Neural-network predictions:

Calculations on the amorphous Hf₀.₉La₀.₁O₁.₆₇N₀.₁₉–4H-SiC interface with ML-r2SCAN with hybrid band edges (remark: a learned potential made the glass; this method failed a lab check) yield an E_c(Hf₀.₉La₀.₁O₁.₆₇N₀.₁₉) - E_c(4H-SiC) of 0.59 eV.

Calculations on BL PbBi₂Te₄ with ML-r2SCAN+rVV10 (remark: this method failed a lab check) yield an energy per unit area required to separate the layers of 0.307 J m-2.

With ML-r2SCAN with HSE06 band edges, we obtain for the c-BN(110)–NiBi₂ interface (remark: this method failed a lab check) a Φ_Bn of 2.32 eV.

With ML-r2SCAN+U, we obtain for rhombohedral Sc₂PdVO₆ (R3, #146) a m_e* of 5.2 m_e.

Calculations on Y6Co2Sb3C11 (C2/m) with ML-DFT-r2SCAN yield an intrinsic resistivity at 300 K of 62 uOhm cm.

With ML-DFT-HSE06, we obtain for S on F's site in LiSbF6 (R-3) (remark: further charges may be stable) a trap level E_t − E_v (-/0) of 6.02 eV.

Calculations on a Sb_Se center in monoclinic Na₂CdSnSeS₃ (Cm, #8) with ML-DFT-HSE06 (remark: further charges may be stable) yield a trap level E_t − E_v (-/0) of 1.70 eV.

With ML-r2SCAN+rVV10, we obtain for monoclinic Pt₂PdSe₆ (C2/m, #12) an intraband plasma frequency of 1.35 eV.